Calculated results with some random noise added

At the approximate HSE06 level, Si occupying one Zn site in the first coordination shell of a single O vacancy in wurtzite ZnO (remark: Si_Zn–v_O(+4) may not be converged) shows a binding energy (positive if they attract) (Si_Zn(+2) + v_O(+2) → Si_Zn–v_O(+4)) of -1.34 eV.
According to approximate HSE06, a complex of Ge in place of one Si atom and a N interstitial in diamond cubic Si has an energy released by the reaction Ge_Si(0) + N_i(+1) → Ge_Si–N_i(+1) of -0.22 eV.
According to approximate HSE06, the S_N-Si_B pair in c-BN has a neutral-state association energy of 0.27 eV.
At the approximate r2SCAN level, Ge on the Al site paired with a Al vacancy in Al (fcc) shows an activation energy for migration (in all three dimensions) of 0.98 eV.
At the approximate r2SCAN level, interstitial Cu atoms [+1] in monoclinic HfO2 shows a rate-limiting migration barrier (within the (1 0 0) plane) of 2.05 eV.
At the approximate HSE06 level, the 1NN complex of one P atom in place of a host N atom with C at a site normally held by Ga in wurtzite GaN in P63mc (remark: C_Ga–P_N(+1) can rearrange into a lower defect; C_Ga–P_N can rearrange into a lower defect; at or just beyond a band edge in HSE06) shows a transition level for +1/0 relative to the VBM of 2.93 eV.
At the approximate HSE06 level, Be on Si's site next to P on Si's site in 4H-SiC shows a transition level for 0/-1 relative to the VBM of 0.7 eV.
According to approximate HSE06, a Sc atom occupying a Mg site paired with an O vacancy in B1 MgO has a ε(+2/+1) referenced to the valence band edge of 2.82 eV.
At the approximate HSE06 level, zirconium on the aluminum site beside lanthanum at an aluminum site in α-Al2O3 in R-3c (remark: some electrons of La_Al–Zr_Al(-2) may be the host's own) shows a binding energy (positive if they attract) (La_Al(0) + Zr_Al(-1) + e⁻ → La_Al–Zr_Al(-2)) of 1.1 eV.
At the approximate r2SCAN level, the -1 state of interstitial Cl atoms in MoS2 in P63/mmc (bulk 2H) (remark: r2SCAN's barrier changed by -0.26 eV from the smaller supercell to the larger, so it may not be converged in the cell's size) shows a migration enthalpy (within the (0 0 1) plane) of 1.2 eV.
At the approximate HSE06 level, interstitial O and substitutional Si on the Hf site on neighbouring sites in Hf0.5Zr0.5O2 in hafnia's polar orthorhombic form, with Hf and Zr in alternate (001) planes shows a defect-pair binding energy for Si_Hf(0) + O_i(0) → Si_Hf–O_i(0) of 0.9 eV.
According to approximate HSE06, the N_P-S_P complex in zinc-blende GaP in F-43m has a neutral complex dissociation energy of 0.47 eV.
According to approximate HSE06, the V_N defect next to Y on the Al sublattice in 2H-AlN has a binding energy in the neutral charge state of 1.92 eV.
According to approximate HSE06, the nearest-neighbour pair of a single H interstitial and a vacancy on the Te sublattice in zinc-blende ZnTe (remark: the host may rearrange around v_Te–H_i(-1); v_Te–H_i can rearrange into a lower defect; v_Te can rearrange into a lower defect) has a defect-pair binding energy for v_Te(0) + H_i(-1) → v_Te–H_i(-1) of 1.38 eV.
According to approximate HSE06, Al on Si's site next to B on Si's site in α-quartz SiO2 has a stabilization energy of the pair in Al_Si(-1) + B_Si(-1) → Al_Si–B_Si(-2) of -0.92 eV.
According to approximate HSE06, C on O's site next to interstitial H in baddeleyite (ZrO2) (remark: C_O–H_i(+5) may not be converged) has a CBM-referenced depth of ε(+5/+3) of 2.88 eV.
At the approximate HSE06 level, the Ca_Ga-Zn_Ga pair in beta-Ga2O3 shows a (-1/-2) level measured from the valence band maximum of 1.98 eV.
According to approximate r2SCAN, cobalt migration by the interstitial mechanism in GaSb in F-43m (zinc-blende, charge +1, unpaired electrons: 2) (remark: The search reached its limit of time before it had tried every likely hop, so a lower path is likelier than usual) has a migration enthalpy (in all three dimensions) of 0.32 eV.
According to approximate HSE06, Al in place of one Ti atom next to a missing O atom in tetragonal SrTiO3 (remark: sensitive to the host's soft mode; the perfect host can distort, which the reference lacks) has a thermodynamic charge transition level (+2/+1) from the valence band of 1.41 eV.
At the approximate HSE06 level, Na on Ca's site next to a vacancy of Ca in alpha-CaF2 (remark: the host may rearrange around Na_Ca–v_Ca(-1)) shows a -1/-2 charge-state transition energy above the VBM of 2.52 eV.
At the approximate HSE06 level, In on Sn's site next to K on Sn's site in α-SnO in P4/nmm shows a fixed-charge binding energy (q = 0) of 0.18 eV.
At the approximate HSE06 level, a complex of a H atom at an interstitial site and a H interstitial in cubic Y2O3 shows a binding energy (positive if they attract) (between neutral defects) of 3.89 eV.
At the approximate HSE06 level, an Y atom occupying a Ge site in α-quartz GeO2 (remark: Y_Ge can rearrange into a lower defect) shows a position of the 0/-1 level above the VBM of 1.4 eV.
According to approximate HSE06, a nearest-neighbor pair of a W vacancy and an O_Se substitution in bulk 2H-WSe2 has an association energy for O_Se(0) + v_W(-1) → O_Se–v_W(-1) of 0.79 eV.